Values estimated by a neural network (not simulated directly).

amorphous HfO₂ with a crystalline Ta₃Mo metal gate
functional: ML-r²SCAN
remark: a learned potential made the glass; this method failed a lab check
effective workfunction Φ_eff: 3.80 eV

Na₃WO₃F₃ (R3, rhombohedral)
functional: ML-HSE
predicted band gap E_g: 6.29 eV

Si₀.₇₈₁₂₅Ge₀.₂₁₈₇₅/Si₀.₁₈₇₅Ge₀.₈₁₂₅ heterostructure, pseudomorphic on Si₀.₅₉Ge₀.₄₁(001)
functional: ML-HSE06+SOC
remark: this method failed a lab check
VBO (Si₀.₇₈₁₂₅Ge₀.₂₁₈₇₅ − Si₀.₁₈₇₅Ge₀.₈₁₂₅): -0.54 eV

monolayer ZrS3 on graphite
functional: ML-r2SCAN+rVV10
unrelaxed separation energy per unit area: 0.32 J m-2

SrSeO₄ (I4₁/a, tetragonal)
functional: ML-r²SCAN
electron band mass: 0.56 mₑ

ZnZrF₆ (R-3, rhombohedral)
functional: ML-r²SCAN
static dielectric constant: 7.3

HgCoTe₂ (P-4m2, tetragonal)
functional: ML-r2SCAN and r2SCAN+rVV10
static dielectric constant: 17.8

HfGa2 on In2AsP(001)
functional: ML-r²SCAN
specific interface energy γ_i: 0.54 J m-2

amorphous Ge18S82
functional: an ML model of a learned potential
density (d): 2.22 g/cm^3

BiScO3/SrZr0.5Sn0.5O3 on SrTiO3(001)
functional: an ML model of a dielectric-dependent hybrid+SOC
remark: this method failed a lab check
VBO (BiScO₃ − SrZr₀.₅Sn₀.₅O₃): 1.59 eV

S(O₂)₂ (C2/c, monoclinic), (010) surface
functional: ML-r²SCAN
γ_surf: 0.03 J m-2

Zn0.5625Cd0.4375Se/Hg0.5Zn0.3125Cd0.0625Mg0.125S on In0.1875Al0.8125As0.0625P0.9375(001)
functional: ML-HSE06+SOC
remark: this method failed a lab check
VBO (Zn₀.₅₆₂₅Cd₀.₄₃₇₅Se − Hg₀.₅Zn₀.₃₁₂₅Cd₀.₀₆₂₅Mg₀.₁₂₅S): 0.46 eV

CaSe (Fm-3m, cubic), (110) surface, from the bulk band edges
functional: ML-r²SCAN
VBM depth below vacuum: 5.01 eV

CaMgCu₂P₂ (P-3m1, trigonal)
functional: ML-r2SCAN+rVV10
enthalpy of formation: -0.74 eV/atom

Ba₂PbO₄(001)/BaTe(100)
functional: ML-r2SCAN+rVV10
remark: this method failed a lab check
work of separation: 0.60 J m-2

SmBi₃O₆ (Ia-3, cubic)
functional: ML-HSE
remark: 4f levels left out
predicted band gap E_g: 3.48 eV

RbPbInCl₆ (P-31c, trigonal)
functional: ML-r2SCAN+rVV10
electron band mass: 1.69 mₑ

amorphous SiO2/HfO2 with an oxide layer of 75% Tb and 25% Ti
functional: ML-r²SCAN
remark: a learned potential made the glass; this method failed a lab check; the HfO2 is largely crystalline
threshold voltage shift: -0.299 V

Hf3V9Mo4 (R3m), neutral Mo vacancy, Mo-rich
functional: ML-r²SCAN
energy of formation: 3.49 eV

AgNbO₃/KTaO₃ heterostructure, pseudomorphic on SrHfO₃(001)
functional: an ML model of a dielectric-dependent hybrid+SOC
remark: this method failed a lab check
CBO (KTaO₃ − AgNbO₃): 0.65 eV

Sr₄OCl₆ (P6₃mc, hexagonal), Li substituting for O
functional: ML-r2SCAN with HSE06 band edges
remark: further charges may be stable
charge-state transition level (0/-1) referenced to the VBM: 5.60 eV

SrTiO3 (R-3c)
functional: ML-r²SCAN
electronic dielectric permittivity ε_el (r2SCAN meta-GGA): 5.70

TiNb₂O₄ (R-3m, rhombohedral)
functional: ML-r2SCAN+U
bare plasma frequency ω_pl: 1.87 eV

Cu₈Mg₄Ge₄Se₁₅I (Cm, monoclinic), (31-1) surface
functional: ML-GGA-PBEsol
γ_surf: 0.40 J m-2

Lu₂Hf₂O₇ (C2/m, monoclinic), H interstitial
functional: an ML model of the study of a defect (r2SCAN, against HSE06's band edges)
remark: further charges may be stable
mid-gap defect formation energy in the most favourable chemical-potential limit: 0.73 eV

Ge₂₀Se₄₉Te₃₁ glass
functional: ML-r2SCAN+rVV10
remark: a learned potential made the glass
modulus of elasticity in tension: 15.7 GPa

GeS(001)/Sc₂Te₃(001)
functional: ML-r2SCAN+rVV10
remark: this method failed a lab check
work of separation: 0.37 J m-2

Y₃Au₃Sb₄ (I-43d, cubic), missing Sb atom
functional: ML-r2SCAN with HSE06 band edges
remark: further charges may be stable
charge-state transition level (0/-1) referenced to the VBM: 0.75 eV

HfO2-SiO2-ZrO2-MgO glass (molar ratio 46:35:13:6)
functional: ML-r2SCAN+rVV10
remark: a learned potential made the glass
modulus of elasticity in tension: 110 GPa

amorphous Al38La36Si26 oxide
functional: ML-r2SCAN+rVV10
remark: a learned potential made the glass
energy of formation: -3.40 eV/atom

Ge₆Sb₂₅Se₂₃Si₁₉Te₂₇ glass
functional: ML-HSE
remark: a learned potential made the glass
predicted band gap excluding tail states: 1.65 eV

In₂WN₂ (P-6m2, hexagonal)
functional: ML-r²SCAN
remark: without LO-TO splitting
highest optical phonon frequency at Γ: 734 cm^-1